1. LiGd₄GeS₈O (No. 4), absolute temperature 300 K: ML-r2SCAN meta-GGA monoisotopic lattice thermal conductivity 1.41 W/m·K
2. Ba₂(Ge₂O₄)Br₂·2H₂O (No. 12), absolute temperature 300 K: ML-r2SCAN meta-GGA monoisotopic lattice thermal conductivity 1.77 W/m·K
3. TlGaFeAg₃GeSe₈ (No. 4), absolute temperature 300 K: ML-r2SCAN+rVV10 monoisotopic lattice thermal conductivity 0.40 W/m·K
4. gallium vanadium oxide GaVO₄ (No. 20): ML-r2SCAN meta-GGA directionally averaged lattice thermal conductivity κl at 300 K for a monoisotopic composition (Peierls–Boltzmann equation, r2SCAN) 2.46 W/m·K
5. ordered Hg₀.₅Zn₀.₅Te (No. 122), temperature: 300: ML-r2SCAN+rVV10 directionally averaged lattice thermal conductivity κl at 300 K for a monoisotopic composition (Peierls–Boltzmann equation, r2SCAN) 1.05 W/m·K
6. Sc₇In₂₄SbS₄₈ (No. 146), absolute temperature 300 K: ML-r2SCAN meta-GGA monoisotopic lattice thermal conductivity 1.39 W/m·K
7. Ra₃HfZr₄Se₁₀S₇ (No. 1), absolute temperature 300 K: ML-r2SCAN+rVV10 monoisotopic lattice thermal conductivity 0.96 W/m·K
8. MnIn₂Ag₂GeTe₃S₃ (No. 8), absolute temperature 300 K: ML-r2SCAN meta-GGA monoisotopic lattice thermal conductivity 0.94 W/m·K
9. Zn₃(PO₄)₂ (No. 15): ML-r2SCAN meta-GGA directionally averaged lattice thermal conductivity κl at 300 K for a monoisotopic composition (Peierls–Boltzmann equation, r2SCAN) 2.30 W/m·K
10. SbAs₃Se₆ (No. 4), absolute temperature 300 K: ML-r2SCAN meta-GGA monoisotopic lattice thermal conductivity 0.67 W/m·K
11. Nb2Ru3Sn2 (R3m), temperature: 300: ML-r2SCAN meta-GGA directionally averaged lattice thermal conductivity κl at 300 K for a monoisotopic composition (Peierls–Boltzmann equation, r2SCAN) 11.5 W/m·K
12. spinel MgSc₂S₄: ML-r2SCAN meta-GGA directionally averaged lattice thermal conductivity κl at 300 K for a monoisotopic composition (Peierls–Boltzmann equation, r2SCAN) 10.3 W/m·K
13. indium bismuth oxide InBiO₃ (No. 161): ML-r2SCAN meta-GGA directionally averaged lattice thermal conductivity κl at 300 K for a monoisotopic composition (Peierls–Boltzmann equation, r2SCAN) 4.1 W/m·K
14. scheelite-type SmVO₄: ML-r2SCAN meta-GGA directionally averaged lattice thermal conductivity κl at 300 K for a monoisotopic composition (Peierls–Boltzmann equation, r2SCAN) 6.7 W/m·K
15. sodium gallium sulfide NaGaS₂ (No. 122), temperature: 300: ML-r2SCAN+rVV10 directionally averaged lattice thermal conductivity κl at 300 K for a monoisotopic composition (Peierls–Boltzmann equation, r2SCAN) 2.16 W/m·K
16. Zr7ReO16 (P1), at 300 K: ML-r2SCAN meta-GGA monoisotopic lattice thermal conductivity 7.0 W/m·K
17. ZrGeSe₃S (No. 36), absolute temperature 300 K: ML-r2SCAN+rVV10 monoisotopic lattice thermal conductivity 7.5 W/m·K
18. Lu4Ta2Ge4O17 (Pc), temperature: 300: ML-r2SCAN meta-GGA directionally averaged lattice thermal conductivity κl at 300 K for a monoisotopic composition (Peierls–Boltzmann equation, r2SCAN) 3.3 W/m·K
19. ordered Mg₀.₅Cd₀.₅SiSb₂ (No. 82): ML-r2SCAN meta-GGA directionally averaged lattice thermal conductivity κl at 300 K for a monoisotopic composition (Peierls–Boltzmann equation, r2SCAN) 7.3 W/m·K
20. lithium manganese chromium oxide LiMnCrO₄ (No. 91), absolute temperature 300 K: ML-r2SCAN+U monoisotopic lattice thermal conductivity 27.7 W/m·K
21. Ba(PF₆)F (No. 2), absolute temperature 300 K: ML-r2SCAN meta-GGA monoisotopic lattice thermal conductivity 0.91 W/m·K
22. CaAlIn₂GeAs₃ (No. 1): ML-r2SCAN meta-GGA directionally averaged lattice thermal conductivity κl at 300 K for a monoisotopic composition (Peierls–Boltzmann equation, r2SCAN) 2.30 W/m·K
23. Eu2AtH2IO2 (Amm2), temperature: 300: ML-r2SCAN meta-GGA directionally averaged lattice thermal conductivity κl at 300 K for a monoisotopic composition (Peierls–Boltzmann equation, r2SCAN) 1.51 W/m·K
24. CuTeSI (No. 14), temperature: 300: ML-r2SCAN+rVV10 directionally averaged lattice thermal conductivity κl at 300 K for a monoisotopic composition (Peierls–Boltzmann equation, r2SCAN) 1.06 W/m·K
25. HgW4S8 (R-3m), at 300 K: ML-r2SCAN meta-GGA monoisotopic lattice thermal conductivity 10.8 W/m·K
26. B10O9N4 (P-6): ML-r2SCAN meta-GGA directionally averaged lattice thermal conductivity κl at 300 K for a monoisotopic composition (Peierls–Boltzmann equation, r2SCAN) 18.9 W/m·K
27. scandium nitride Sc₁₃N₁₅ (No. 107), absolute temperature 300 K: ML-r2SCAN meta-GGA monoisotopic lattice thermal conductivity 7.5 W/m·K
28. K₂Lu₂Sn₁₅S₁₆O₃ (No. 6): ML-r2SCAN meta-GGA directionally averaged lattice thermal conductivity κl at 300 K for a monoisotopic composition (Peierls–Boltzmann equation, r2SCAN) 0.76 W/m·K
29. GaSiCN (R3m), temperature: 300: ML-r2SCAN meta-GGA directionally averaged lattice thermal conductivity κl at 300 K for a monoisotopic composition (Peierls–Boltzmann equation, r2SCAN) 211 W/m·K
30. zinc gallium sulfide Zn₂Ga₂S₅ (No. 5), absolute temperature 300 K: ML-r2SCAN meta-GGA monoisotopic lattice thermal conductivity 12.6 W/m·K
31. Ba5(SbO4)3Br (P63/m), at 300 K: ML-r2SCAN meta-GGA monoisotopic lattice thermal conductivity 0.92 W/m·K
32. YAlSeS₂ (No. 36), absolute temperature 300 K: ML-r2SCAN+rVV10 monoisotopic lattice thermal conductivity 5.2 W/m·K